Formula, Symmetry, System, Theory, Work function [eV]
tetragonal Cr3Sr, I-4, (130) face, ML-DFT-r2SCAN, 2.8
hexagonal Mn2Ga3Fe15B10, P6/mmm, (20-21) face, ML-DFT-r2SCAN, 4.6
Sc4Ta2Ru4W, Fmmm, (010) surface, ML-DFT-r2SCAN, 3.9
tetragonal LiZnCu, P4/nmm, (001) face, ML-DFT-r2SCAN, 2.9
orthorhombic Pd5Al2V, Cmmm, (010) face, ML-DFT-r2SCAN, 4.5
cubic La3GdO, Pm-3m, (221) face, ML-DFT-r2SCAN, 2.9
La8Bi5Te, I-4, (100) surface, ML-rev-vdW-DF2, 3.1
NbRh, P4/nmm, (001) surface, ML-DFT-r2SCAN, 4.5